Values estimated by a neural network for materials that may not exist (not calculations)

Crystal & Space group & Functional & Formation energy [eV per atom] \\
\hline
InGeSe2 & I4mm & ML-r²SCAN+rVV10 & -0.3 \\